According to ML-r²SCAN+rVV10 with HSE06 band edges, a ZrSiTe contact to 1L MoS2 (remark: this method failed a lab check) has an n-type SBH of 0.8 eV.